These calculated values have been blurred a little, so none is exact

monoclinic HfO2, Si_Hf-Y_Hf complex / approximate HSE06 (remark: some electrons of Si_Hf–Y_Hf(-2) may be the host's own) / ε(-1/-2) above the valence band maximum: 5.66 eV
diamond cubic Si (Fd-3m), nearest-neighbour configuration of Sn occupying one Si site and an extra Si atom between lattice sites / approximate HSE06 / stabilization energy of the pair in Sn_Si(0) + Si_i(+2) → Sn_Si–Si_i(+2): 0.44 eV
monoclinic ZrO2 (P21/c), Ga_Zr-Nb_Zr pair / approximate HSE06 / transition level for +1/0 relative to the VBM: 0.3 eV
α-quartz SiO2, nearest-neighbor pair of a V_Si vacancy and P at a Si site / approximate HSE06 (remark: P_Si–v_Si(-1) has rearranged away from the named sites; the host may rearrange around P_Si–v_Si(-1)) / transition level above valence band (0/-1): 2.63 eV
zinc-blende InP, 1NN complex of the V_P defect with a single Cd atom replacing In / approximate HSE06 / location of ε(+2/0) above the valence band edge: 0.31 eV
Hf0.5Zr0.5O2 in hafnia's polar orthorhombic form, with Hf and Zr in alternate (001) planes, vacancy on the zirconium site beside a W_Hf substitution / approximate HSE06 (remark: a level of W_Hf–v_Zr may be missing) / ε(-2/-3) above the valence band maximum: 3.84 eV
zinc-blende AlAs (F-43m), nearest-neighbour pair of O on the As sublattice and H at an interstitial site / approximate HSE06 / ε(+2/0) − E_V: -0.02 eV
wurtzite ZnO, nearest-neighbor pair of Mg in place of one Zn atom and Al replacing a Zn atom / approximate HSE06 / energy released by the reaction Al_Zn(+1) + Mg_Zn(0) → Al_Zn–Mg_Zn(+1): 0.2 eV
β-Si3N4, C on N's site next to Ti on Si's site / approximate HSE06 / pair binding energy at total charge 0: 0.05 eV
theta-Al2O3, Si on Al's site next to a vacancy of Al / approximate HSE06 (remark: the host may rearrange around Si_Al–v_Al(+1); the host may rearrange around Si_Al–v_Al(0)) / thermodynamic +1/0 level above the valence band: 0.93 eV
cubic Y2O3 (Ia-3), extra, interstitial H atom paired with a H atom at an interstitial site / approximate HSE06 / binding energy (positive if they attract) (H_i(+1) + H_i(+1) → H_i–H_i(+2)): -0.45 eV
β-Ga2O3 (C2/m), Be substituting for Ga paired with Hf substituting for Ga / approximate HSE06 / thermodynamic charge transition level (+1/0) from the valence band: 0.21 eV
4H-SiC, Ga on Si's site next to Ga on Si's site / approximate HSE06 / binding energy (positive if they attract) (between neutral defects): -0.07 eV
bixbyite In2O3, Sn_In-V_In complex / approximate HSE06 / binding energy of the neutral pair: 0.83 eV